crystal & space group & case & method & remark & result \\
\hline
film of SiO$_{0.8}$P$_{0.8}$ on SiGe$_{3}$ & - & - & ML-r2SCAN with hybrid band edges & a learned potential made the glass; this method failed a lab check & conduction band discontinuity ΔE$_{c}$ (positive if higher in Si$_{1}$O$_{0.8}$P$_{0.8}$) 1.9 eV \\
melt-quenched amorphous GeAsSeS (atomic ratio Ge:As:Se:S = 18:7:52:23) & - & - & ML-r2SCAN+rVV10 & a learned potential made the glass & Young's modulus 13 GPa \\
rhombohedral Zr$_{5}$TiZnIr$_{2}$N$_{2}$ & R3m & - & ML-DFT (r2SCAN) & - & ħω_p 2.6 eV \\
amorphous As60Al25Ge15 oxide & - & - & ML-r2SCAN+rVV10 & a learned potential made the glass & Young's modulus 54 GPa \\
C17H9Br2NO3Sn & P-1 & (100) surface, from the bulk band edges & ML-hybrid DFT (HSE06) & - & ionisation energy 6.2 eV \\
monoclinic Th$_{2}$Ta$_{14}$Zn$_{8}$Ga$_{2}$N$_{25}$ & P2/m & - & ML-DFT (r2SCAN) & - & bulk elastic modulus 249 GPa \\
Co/Si(111) stack, with segregated Cl & - & - & ML-DFT (r2SCAN) & - & γ$_{int}$ 0.4 J/m2 \\
HfW$_{2}$/InP(110) stack & - & - & ML-r2SCAN with HSE06 band edges & this method failed a lab check & electron injection barrier 0.3 eV \\